Output of a DFT surrogate for known or invented materials (not first-principles results):

Nb₁₂Sn₃Sb [Fm-3] was studied in ML-DFT-r2SCAN, where its plasma frequency equals 2.89 eV.

Within ML-r2SCAN with HSE06's shift, amorphous La₁₇.₅Al₁₁Hf₉.₅O₆₁.₉ (remark: a learned potential made the glass; this method failed a lab check) is found to have a predicted Tauc gap of 5.57 eV.

the fluorite-type strontium fluoride (111)–rhenium(0001) interface was studied in ML-r2SCAN+rVV10 with HSE06 band edges, where its electron barrier equals 3.38 eV.

Within ML-DFT-r2SCAN, BaMgPF [P4/nmm] (at a temperature of 300 K) is found to have an isotopically pure lattice thermal conductivity of 5.9 W/(m K).

amorphous As38Sn9Te40Se13 was studied in ML-r2SCAN with HSE06's shift (remark: a learned potential made the glass; this method failed a lab check), where its predicted Tauc gap equals 0.63 eV.

Within ML-r2SCAN+rVV10, Ba₈Ga₂₂CuSi₂₂Au(100) [Ama2] is found to have a work function of 3.61 eV.

Zn migration by the vacancy mechanism in Zn2CdS3 [Fdd2] (charge: 2, path: the easiest) was studied in ML-r2SCAN on a learned potential's paths, where its migration barrier equals 1.18 eV.

Substitutional vanadium on the Ti site in Sr₃Ti₂O₇ [I4/mmm] was studied in ML-DFT-HSE06 (remark: further charges may be stable), where its transition level above valence band (0/-1) equals 2.64 eV.

Within ML-DFT-r2SCAN, Ga₃P₄ [C2] is found to have a shear modulus of 42.7 GPa.

Within ML-r2SCAN+rVV10 with HSE06 band edges, Im-3m Cs(100) on Pnma Sb2S3(100) (remark: this method failed a lab check) is found to have an electron barrier of 0.14 eV.

amorphous Si75Zn25 oxynitride with 82% N was studied in ML-r2SCAN+rVV10 (remark: a learned potential made the glass), where its formation energy equals -1.23 eV/atom.

C₁₈H₅₄B₂P₂Si₄ [P-1] was studied in ML-r2SCAN+rVV10, where its hole mass equals 11.9 m_e.

MgBe8C3N2 [I-4m2] was studied in ML-r2SCANh, where its energy of formation equals -0.57 eV/atom.

ZrRu₄Rh₂C₄ [P3] was studied in ML-r2SCAN, quasi-harmonic to first order, where its mean linear thermal expansion at 300 K by r2SCAN equals 6.1 10⁻⁶/K.

The (10-10) surface of Pr6Tl2CoN [P63/mcm] was studied in ML-DFT-r2SCAN, where its work function equals 3.35 eV.

Within ML-DFT-r2SCAN, YScPdZn [P4mm] is found to have a shear modulus of 37.0 GPa.